Rough figures, taken from calculations and perturbed at random

Compound  Symmetry  System  Theory  Remark  Result
β-SiC  -  O_C substitutional defect immediately neighbouring a vacancy on the C sublattice  approximate HSE06  -  binding energy (positive if they attract) (O_C(+2) + v_C(+2) → O_C–v_C(+4)) -1.44 eV
HfO2  Pca21  F on O's site next to Mg on Hf's site  approximate HSE06  the host may rearrange around F_O–Mg_Hf(+2); a lower state of F_O–Mg_Hf(+2) may be missing; the host may rearrange around Mg_Hf(+1)  energy gain upon F_O(+1) + Mg_Hf(+1) → F_O–Mg_Hf(+2) 0.35 eV
hexagonal La2O3  P-3m1  Hf on the La sublattice paired with one Si atom in place of a host La atom at nearest-neighbour distance  approximate HSE06  the host may rearrange around Hf_La–Si_La(0); a level of Hf_La(0) may be missing  binding energy of the neutral pair 1.47 eV
wurtzite GaN  P63mc  Ca replacing a Ga atom paired with F at a N site  approximate HSE06  -  +1/-1 charge-state transition energy above the VBM 3 eV
Si  -  interstitial Ni in the 0 charge state, diamond-cubic  approximate r2SCAN  -  rate-limiting migration barrier (in all three dimensions) 0.03 eV
α-Al2O3  R-3c  C_Al-C_O pair  approximate HSE06  the host may rearrange around C_Al(-3); a level of C_Al–C_O may be missing  binding energy for E_F pinned at the conduction band's bottom 0.42 eV
2H-AlN  -  nearest-neighbor pair of the N vacancy and Zn at an Al site  approximate HSE06  -  0/-1 level below the conduction band minimum 0.78 eV
β-Si3N4  -  substitutional hafnium on the silicon sublattice beside an Al_Si substitution  approximate HSE06  -  neutral binding energy 0.26 eV
CoSi2  Fm-3m  Mg migration by the vacancy mechanism, fluorite-type, on Co's site, paired with a vacancy of Co  approximate r2SCAN  -  activation energy for migration (in all three dimensions) 3.57 eV
ZrO2  -  F in interstitial configuration [+1], monoclinic  approximate r2SCAN  The r2SCAN search in 96 sites also met a path whose top is at only about 1.8 eV; The lowest form's or the saddle's largest moves, in the smaller cell and then in HSE06, add up to over 0.8 Å, so HSE06's value is less sure; At the highest saddle the closed shell isn't the lowest electronic state; If the spin changes on the way, to 2 unpaired electrons, the barrier in r2SCAN could be as low as 1.91 eV  migration barrier (within the (1 0 0) plane) 2.63 eV
zinc-blende GaP  -  O_P-H_i pair  approximate HSE06  -  binding energy of the complex formed via O_P(+1) + H_i(+1) → O_P–H_i(+2) 0.47 eV
HfZrO4  Pc  interstitial Ga atom in charge state +3, ordered ferroelectric  approximate r2SCAN  -  migration barrier (along [1 0 0]) 2.43 eV